Approximate values from a learned model for materials that may not exist

| Compound | Functional | Result |
|---|---|---|
| Fm-3m Na2Se(111) on Fm-3m BaSe(100) | ML-r2SCAN+rVV10 with HSE06 band edges | valence band discontinuity ΔE_v (positive if higher in Na2Se) -0.14 eV |
| C2/c Y2SiO5 (11-1) on top of F-43m ZnTe (110) | ML-r2SCAN+rVV10 with HSE06 band edges | valence band discontinuity ΔE_v (positive if higher in Y2SiO5) -2.93 eV |
| Fmmm Cs2P3 (111) on top of P41212 SiO2 (101) | ML-r2SCAN+rVV10 with HSE06 band edges | valence band discontinuity ΔE_v (positive if higher in Cs2P3) 5.10 eV |
| F-43m GaN(110) on P63mc InN(11-20) | ML-r2SCAN+rVV10 with HSE06 band edges | valence band discontinuity ΔE_v (positive if higher in GaN) -0.40 eV |
| Fddd InOF (100) on top of Pmc21 ScAlN2 (010) [wurtzite (10-10)], fit 2 | ML-r2SCAN+rVV10 with HSE06 band edges | valence band discontinuity ΔE_v (positive if higher in InOF) -2.14 eV |
| R-3m Ba2PCl (10-14) on top of Cmcm TlI (010) | ML-r2SCAN+rVV10 with HSE06 band edges | valence band discontinuity ΔE_v (positive if higher in Ba2PCl) 0.88 eV |
| Fm-3m CaO (100) on top of P21/c Ba2Bi2O5 (10-1) | ML-r2SCAN+rVV10 with HSE06 band edges | valence band discontinuity ΔE_v (positive if higher in CaO) -0.31 eV |
| R-3 MgPSe3 (0001) on top of Immm Rb2PtS2 (001) | ML-r2SCAN+rVV10 with HSE06 band edges | valence band discontinuity ΔE_v (positive if higher in MgPSe3) -2.05 eV |
| Fm-3m Na2Se (111) on top of R-3 Ba2BiSbO6 (11-20) | ML-r2SCAN+rVV10 with HSE06 band edges | valence band discontinuity ΔE_v (positive if higher in Na2Se) 0.48 eV |
| P21/c La2Si2O7 (011) on top of R-3 BiI3 (01-12) | ML-r2SCAN+rVV10 with HSE06 band edges | valence band discontinuity ΔE_v (positive if higher in La2Si2O7) -0.75 eV |
| P4/nmm BaHI(001) on P4/nmm LaSF(001) | ML-r2SCAN+rVV10 with HSE06 band edges | valence band discontinuity ΔE_v (positive if higher in BaHI) 0.71 eV |
| Ia-3 Y2O3 (110) on top of C2/m Ga2O3 (100) | ML-r2SCAN+rVV10 with HSE06 band edges | valence band discontinuity ΔE_v (positive if higher in Y2O3) 0.49 eV |
| C2/m Ga2O3 (100) on top of Cmc21 Cs2S3 (010) | ML-r2SCAN+rVV10 with HSE06 band edges | valence band discontinuity ΔE_v (positive if higher in Ga2O3) -2.92 eV |
| F-43m SiC (111)B on top of Ia-3 La2O3 (110) | ML-r2SCAN+rVV10 with HSE06 band edges | valence band discontinuity ΔE_v (positive if higher in SiC) 1.90 eV |
| F-43m BeSe(100) on P42/mnm SnO2(100) | ML-r2SCAN+rVV10 with HSE06 band edges | valence band discontinuity ΔE_v (positive if higher in BeSe) 2.79 eV |
| P4/nmm BaHBr (001) on top of R-3m Ba2NF (10-14) | ML-r2SCAN+rVV10 with HSE06 band edges | valence band discontinuity ΔE_v (positive if higher in BaHBr) -3.14 eV |
| Pnma GeSe (100) on top of P63/mmc GaSe (0001), fit 2 | ML-r2SCAN+rVV10 with HSE06 band edges | valence band discontinuity ΔE_v (positive if higher in GeSe) 0.60 eV |
| I-42d ZnCN2(110) on Pnma YCuS2(100), fit 2 | ML-r2SCAN+rVV10 with HSE06 band edges | valence band discontinuity ΔE_v (positive if higher in ZnCN2) -1.28 eV |
| P21 HfZrO4 (10-2) [ferroelectric hafnia (210)] on top of C2221 Y3TaO7 (100), fit 3 | ML-r2SCAN+rVV10 with HSE06 band edges | valence band discontinuity ΔE_v (positive if higher in HfZrO4) -0.69 eV |
| I-42m Cu2CdSnTe4 (101) on top of R-3m YOF (0001) | ML-r2SCAN+rVV10 with HSE06 band edges | valence band discontinuity ΔE_v (positive if higher in Cu2CdSnTe4) 2.86 eV |
| P-3m1 CaCd2As2 (0001) on top of Fd-3m Si (110) | ML-r2SCAN+rVV10 with HSE06 band edges | valence band discontinuity ΔE_v (positive if higher in CaCd2As2) 0.16 eV |
| F-43m GaP (110) on top of P63/mmc WSe2 (0001) | ML-r2SCAN+rVV10 with HSE06 band edges | valence band discontinuity ΔE_v (positive if higher in GaP) -0.67 eV |
| Pn-3m SiC2N4 (100) on top of P4/nmm BaHfN2 (001) | ML-r2SCAN+rVV10 with HSE06 band edges | valence band discontinuity ΔE_v (positive if higher in SiC2N4) -2.83 eV |
| P31c Si3N4 (10-10) on top of Pca21 Bi2MoO6 (100) | ML-r2SCAN+rVV10 with HSE06 band edges | valence band discontinuity ΔE_v (positive if higher in Si3N4) 1.29 eV |
| Fm-3m SrO(100) on P2/c InTaO4(010) | ML-r2SCAN+rVV10 with HSE06 band edges | valence band discontinuity ΔE_v (positive if higher in SrO) 0.94 eV |
| Fm-3m MgO (100) on top of P63/mmc CuScO2 (11-22), fit 4 | ML-r2SCAN+rVV10 with HSE06 band edges | valence band discontinuity ΔE_v (positive if higher in MgO) -1.72 eV |
| I-42d CuAlS2 (101) on top of F-43m BeS (110) | ML-r2SCAN+rVV10 with HSE06 band edges | valence band discontinuity ΔE_v (positive if higher in CuAlS2) 1.16 eV |
| R-3 CaSnO3 (0001) on top of P63/mmc InGaO3 (11-20) | ML-r2SCAN+rVV10 with HSE06 band edges | valence band discontinuity ΔE_v (positive if higher in CaSnO3) -0.72 eV |
| Imma BaPbO3 (001) on top of P3121 Te (10-10) | ML-r2SCAN+rVV10 with HSE06 band edges | valence band discontinuity ΔE_v (positive if higher in BaPbO3) -1.52 eV |
| P63cm YInO3 (10-10) on top of R-3m Sr2NI (10-14) | ML-r2SCAN+rVV10 with HSE06 band edges | valence band discontinuity ΔE_v (positive if higher in YInO3) -2.28 eV |
| Pa-3 RuSe2 (100) on top of I4/mcm Ba3SiO5 (112) | ML-r2SCAN+rVV10 with HSE06 band edges | valence band discontinuity ΔE_v (positive if higher in RuSe2) -0.68 eV |
| C2/c CaGa4O7 (100) on top of Ibam TeSe2 (110) | ML-r2SCAN+rVV10 with HSE06 band edges | valence band discontinuity ΔE_v (positive if higher in CaGa4O7) -1.99 eV |